ML estimates for real and hypothetical materials (not simulated directly):

When Th2Sn4S3O9 in C2/m is calculated with ML-r2SCAN+U, the estimated logarithmic volume derivative of the minimum direct bandgap is -3.01 eV.
We ran ML-r2SCAN+rVV10 on WPb2CaO6 in No. 14 and found that its estimated logarithmic volume derivative of the minimum direct bandgap is 1.74 eV.
When Al2InF9 in No. 165 is calculated with ML-DFT (r2SCAN), the estimated logarithmic volume derivative of the minimum direct bandgap is -4.01 eV.
When Hf7O8N4 in No. 1 is calculated with ML-DFT (r2SCAN), the estimated logarithmic volume derivative of the minimum direct bandgap is -0.14 eV.
We ran ML-r2SCAN+U+rVV10 on TaOCl3 in No. 136 and found that its estimated logarithmic volume derivative of the minimum direct bandgap is 0.53 eV.
We ran ML-r2SCAN+rVV10 on AuAg2AsS4 in No. 14 and found that its estimated logarithmic volume derivative of the minimum direct bandgap is 0.77 eV.
We ran ML-r2SCAN+U on HfFe2O6 in No. 136 and found that its estimated logarithmic volume derivative of the minimum direct bandgap is -2.57 eV.
We ran ML-DFT (r2SCAN) on HfCs2S3 in No. 63 and found that its estimated logarithmic volume derivative of the minimum direct bandgap is 1.44 eV.
When Ca4Sb2SiS11 in No. 36 is calculated with ML-r2SCAN+rVV10, the estimated logarithmic volume derivative of the minimum direct bandgap is 0.88 eV.
When V2Ga2O7 in No. 227 is calculated with ML-r2SCAN+U, the estimated logarithmic volume derivative of the minimum direct bandgap is -0.54 eV.
We ran ML-DFT (r2SCAN) on W8Ca7RaO32 in No. 81 and found that its estimated logarithmic volume derivative of the minimum direct bandgap is -0.01 eV.